To the reader: each result here is what a machine-learned model estimates the named functional would give, not a calculation or measurement. Some random noise has been added.

At the surrogate HSE06 level, the neutral complex binding energy for a pair of adjacent defects in bulk 2H-WS2 comprising Bi at a site normally held by S and a single Ni atom replacing W is 1.2 eV.
The predicted pair binding energy (neutral charge states, negative if unbound) for a complex of a vacancy left by a missing P atom and one Nb atom in place of a host In atom at nearest-neighbour separation in InP, using surrogate HSE06, is 0.8 eV.
The short answer is that the surrogate HSE06 pair stabilization energy (energy saved by combining two neutral defects into a neutral complex) for a complex of a single Se vacancy and an interstitial B atom at nearest-neighbour separation in ZnSe is 3.1 eV.
For Sc at an interstitial site with one Fe atom in an interstitial position as its nearest neighbour in HfSiO4, the pairing energy (isolated neutral defects minus neutral pair, positive if bound) at the surrogate HSE06 level of theory is -0.4 eV.
